Estimates for ideal, clean interfaces

compound, theory, remark, ideal work of separation [J/m^2]
film of Ni3Sn4(100) (C2/m) on rubidium fluoride (100) (Fm-3m), estimated r²SCAN+rVV10, this method failed a lab check: work of separation, 0.7
Fm-3m Pt(111) on Pm-3m HoMg(100), estimated r²SCAN+rVV10, -, 4.7
Al3Sc(111) bonded to lithium chloride (110) (rock salt type), estimated r²SCAN+rVV10, this method failed a lab check: a work of adhesion's change between two substrates, 0.5
film of lanthanum bismuthide (100) (Fm-3m) on ScPt(110) (Pm-3m), estimated r²SCAN+rVV10, -, 1.6
Fm-3m PrH2(111) on Fm-3m CoSi2(111), estimated r²SCAN+rVV10, -, 2.9
film of dinickel silicide (001) (Pnma) on dicobalt boride (110) (I4/mcm), estimated r²SCAN+rVV10, -, 5
film of indium(110) (I4/mmm) on ThRh3(100) (Pm-3m), estimated r²SCAN+rVV10, -, 3.8
film of PdCu3(111) (Pm-3m) on ZrW2(111) (Fd-3m), estimated r²SCAN+rVV10, -, 4.5
I4/mmm TiAl3(001) on R-3m Bi2Te2Se(0001), estimated r²SCAN+rVV10, this method failed a lab check: work of separation, 1.3
film of silver thiophosphate (100) (Pmn21) on Ba2ZrO4(001) (I4/mmm), estimated r²SCAN+rVV10, -, 0.8
film of cadmium fluoride (111) (Fm-3m) on InGaN2(010) (Pmc21) [wurtzite (10-10)], estimated r²SCAN+rVV10, -, 1.2
Pa-3 RuSe2(100) on Imma Zn2SnO4(001) [spinel (100)], estimated r²SCAN+rVV10, -, 0.9